Machine-learning estimates.

- Cs7F14O2Sn3Ta (P3m1): ML-DFT (r2SCAN) static dielectric constant 9.3
- Ca3Hg3O11V2 (P6_3/mmc): ML-r2SCAN and r2SCAN+rVV10 static dielectric constant 9.9